Formula & Method & Remark & Result \\
\hline
KNO$_{3}$ (11$\bar{2}$0) (R3m)/KBrO$_{3}$ (11$\bar{2}$0) (R3m) heterointerface & ML-r2SCAN+rVV10 with HSE06 band edges & - & valence-band offset (KNO$_{3}$ minus KBrO$_{3}$) -0.35 eV \\
P213 ZrOS(110) on R-3m NaHF2(01-12) & ML-r2SCAN+rVV10 with HSE06 band edges & - & valence-band offset (ZrOS minus NaHF$_{2}$) 4.67 eV \\
P21/c ZrO2(110) on I4/mmm Sr4P2O(001) & ML-r2SCAN+rVV10 with HSE06 band edges & - & valence-band offset (ZrO$_{2}$ minus Sr$_{4}$P$_{2}$O) -3.18 eV \\
P21/m HfSe3(10-1) on I-42d CuAlS2(110) & ML-r2SCAN+rVV10 with HSE06 band edges & - & valence-band offset (HfSe$_{3}$ minus CuAlS$_{2}$) 0.77 eV \\
R-3m NaTmS2(10-14) on C2/m Al2O3(100) & ML-r2SCAN+rVV10 with HSE06 band edges & 4f levels left out & valence-band offset (NaTmS$_{2}$ minus Al$_{2}$O$_{3}$) 2.26 eV \\
Cu$_{2}$GeS$_{3}$ (010) (Cc)/AlInAs$_{2}$ (100) (P$\bar{4}$m2) [zincblende (110)] heterointerface & ML-r2SCAN+rVV10 with HSE06 band edges & - & valence-band offset (Cu$_{2}$GeS$_{3}$ minus AlInAs$_{2}$) 0.17 eV \\
Mg$_{2}$NF (001) (I4$_{1}$/amd)/LaOBr (001) (P4/nmm) heterointerface & ML-r2SCAN+rVV10 with HSE06 band edges & - & valence-band offset (Mg$_{2}$NF minus LaOBr) 3.16 eV \\
BaZnO$_{2}$ (0001) (P3$_{1}$21)/MoSe$_{2}$ (0001) (P6$_{3}$/mmc) heterointerface & ML-r2SCAN+rVV10 with HSE06 band edges & - & valence-band offset (BaZnO$_{2}$ minus MoSe$_{2}$) -0.33 eV \\
CaCN$_{2}$ (01$\bar{1}$2) (R$\bar{3}$m)/SrNiF$_{6}$ (11$\bar{2}$0) (R$\bar{3}$m) heterointerface & ML-r2SCAN+rVV10 with HSE06 band edges & - & valence-band offset (CaCN$_{2}$ minus SrNiF$_{6}$) 3.08 eV \\
Pb$_{2}$ZrTiO$_{6}$ (100) (I4mm) [perovskite (110)]/Ba$_{2}$CaWO$_{6}$ (112) (I4/m) heterointerface & ML-r2SCAN+rVV10 with HSE06 band edges & - & valence-band offset (Pb$_{2}$ZrTiO$_{6}$ minus Ba$_{2}$CaWO$_{6}$) 1.03 eV \\
I-42d CuGaS2(110) on P-4m2 CdZnTe2(100) [zincblende (110)], fit 4 & ML-r2SCAN+rVV10 with HSE06 band edges & - & valence-band offset (CuGaS$_{2}$ minus CdZnTe$_{2}$) -0.23 eV \\
ZrO$_{2}$ (110) (P2$_{1}$/c)/GaF$_{3}$ (11$\bar{2}$0) (R$\bar{3}$c) heterointerface & ML-r2SCAN+rVV10 with HSE06 band edges & - & valence-band offset (ZrO$_{2}$ minus GaF$_{3}$) 3.00 eV \\
ZnSnAs$_{2}$ (110) (I$\bar{4}$2d)/GeSb$_{2}$Te$_{4}$ (0001) (R$\bar{3}$m) heterointerface, fit 2 & ML-r2SCAN+rVV10 with HSE06 band edges & - & valence-band offset (ZnSnAs$_{2}$ minus GeSb$_{2}$Te$_{4}$) -0.13 eV \\
CuGaSe$_{2}$ (110) (I$\bar{4}$2d)/Sm$_{2}$O$_{2}$S (0001) (P$\bar{3}$m1) heterointerface & ML-r2SCAN+rVV10 with HSE06 band edges & 4f levels left out & valence-band offset (CuGaSe$_{2}$ minus Sm$_{2}$O$_{2}$S) 1.42 eV \\
SrSnO$_{3}$ (001) (Pnma)/CdS (10$\bar{1}$0) (P6$_{3}$mc) heterointerface & ML-r2SCAN+rVV10 with HSE06 band edges & - & valence-band offset (SrSnO$_{3}$ minus CdS) -1.39 eV \\
Ia-3 La2O3(110) on R-3c Ga2O3(10-11), fit 4 & ML-r2SCAN+rVV10 with HSE06 band edges & - & valence-band offset (La$_{2}$O$_{3}$ minus Ga$_{2}$O$_{3}$) 1.12 eV \\